At the ML-r2SCAN+rVV10 level, Na(110) on a KCl(110) substrate (remark: this method failed a lab check) shows a W_sep of 0.2 J m⁻².
At the ML-r2SCAN+rVV10 level, Pd(111) on ReB2(11−20) (rhenium diboride structure) (remark: this method failed a lab check) shows a W_sep of 4.8 J m⁻².
According to ML-r2SCAN+rVV10, CuZn(110) on a Pt₂Si(101) substrate (remark: this method failed a lab check) has a W_sep of 2.7 J m⁻².
According to ML-r2SCAN+rVV10, Bi(0001) on a Sr-ended SrZrO₃(101) substrate (remark: this method failed a lab check) has a W_sep of 0.4 J m⁻².
At the ML-r2SCAN+rVV10 level, Fe(110) on a ZnTiO₃(10−14) substrate (remark: this method failed a lab check) shows a W_sep of 1.8 J m⁻².
At the ML-r2SCAN+rVV10 level, In(101) on a Zr-ended Zr₂SnC(0001) substrate (remark: this method failed a lab check) shows a W_sep of 3.0 J m⁻².
At the ML-r2SCAN+rVV10 level, TiN(001) on PbO(001) (litharge structure) (remark: this method failed a lab check) shows a W_sep of 0.4 J m⁻².
According to ML-r2SCAN+rVV10, Sn(100) on a Sn-ended Ti₂SnC(0001) substrate (remark: this method failed a lab check) has a W_sep of 1.2 J m⁻².